Estimated by a model fitted to DFT

Si-terminated CoSi(111) (FeSi type) covered by Hf(0001)
functional: ML-r2SCAN+rVV10
remark: this method has passed no lab check, and failed one on pairs that react
ideal work of separation (W$_{sep}$): 4.57 J m-2

film of TlI(010) on NaRhO$_2$(0001)
functional: ML-r2SCAN+rVV10
separation work: 0.68 J m-2

KTaO$_3$(110) (cubic perovskite type) covered by Sb(0001)
functional: ML-r2SCAN+rVV10
remark: this method failed a lab check: a work of adhesion's change between two substrates
ideal work of separation (W$_{sep}$): 0.29 J m-2

film of ScSi(010) on Al(100)
functional: ML-r2SCAN+rVV10
separation work: 1.88 J m-2

film of HfB$_2$(11-20) on ThTe(100)
functional: ML-r2SCAN+rVV10
separation work: 3.91 J m-2

film of Zr$_5$Si$_3$(10-10) on Si(100)
functional: ML-r2SCAN+rVV10
remark: this method failed a lab check: work of separation
separation work: 3.38 J m-2

film of ZrW$_2$(110) on In$_4$Te$_3$(010)
functional: ML-r2SCAN+rVV10
remark: this method failed a lab check: work of separation
separation work: 2.09 J m-2

film of PaN(111) on MgMoN$_2$(0001)
functional: ML-r2SCAN+rVV10
remark: this method failed a lab check: work of separation
separation work: 2.13 J m-2

I-42d SiO2(110) on R-3m RbTmO2(10-14)
functional: ML-r2SCAN+rVV10
separation work: 1.62 J m-2

film of Li$_2$AgSb(110) on Li$_2$Se(110)
functional: ML-r2SCAN+rVV10
separation work: 0.5 J m-2

Im-3m K(110) on P-6m2 ZrTe(11-20)
functional: ML-r2SCAN+rVV10
separation work: 0.62 J m-2

I4/mmm Mn2Au(110) on P4/mbm Nb3Si2(100)
functional: ML-r2SCAN+rVV10
separation work: 3.05 J m-2

film of MgB$_2$(10-11) on TaB$_2$(0001)
functional: ML-r2SCAN+rVV10
separation work: 4.14 J m-2

film of MgPd(111) on SrMoO$_4$(001)
functional: ML-r2SCAN+rVV10
remark: this method failed a lab check: work of separation
separation work: 0.93 J m-2

film of CaMg$_2$As$_2$(10-11) on MgAl$_2$Se$_4$(0001)
functional: ML-r2SCAN+rVV10
separation work: 0.25 J m-2

film of NaYS$_2$(0001) on RbLuS$_2$(0001)
functional: ML-r2SCAN+rVV10
separation work: 1.16 J m-2